A fitted model's guesses for materials that may not exist.

ML-HSE06+D3 run on rhombohedral LuScTe3 (R3m) finished: predicted band-gap energy = 1.03 eV